Predictions of a model fitted to DFT for real and hypothetical materials (not first-principles results).

When the (0001) surface of Zr2CdN [P63/mmc] is calculated with ML-RPBE, the *OH adsorption energy ΔE from RPBE is -2.43 eV. We ran ML-r2SCAN+rVV10 with HSE06 band edges on a Fe dopant on a Zn site (Fe_Zn) in Zn₃P₂S₈ [I-4m2] (at the allowed chemical potentials that minimize its formation energy) (remark: further charges may be stable) and found that its formation energy for E_F in the middle of the band gap is 0.26 eV. We ran ML-r2SCAN meta-GGA on the (100) surface plane of Sr₂Ni [Fddd] and found that its work function φ is 2.56 eV. When Y₅SnTe₄ [I4/m] is calculated with ML-HSE06 hybrid DFT, the predicted band gap is 0.00 eV.